# Estimates from a network trained on simulations (not calculations)

Compound & Space group & Theory & Surface energy [J/m²] \\
\hline
Ni$_4$Zn$_2$N(221) surface & Cmmm & ML-DFT (r2SCAN) & 1.53 \\
ordered MgSe$_{0.75}$Te$_{0.25}$(010) surface & Pmn2$_1$ & ML-r²SCAN+rVV10 & 0.52 \\
Be$_3$Rh$_2$Br$_{12}$(0001) surface & P622 & ML-DFT (r2SCAN) & 0.06 \\
LiAl$_5$Te$_8$(001) surface & I$\bar{4}$m2 & ML-r²SCAN+rVV10 & 0.38 \\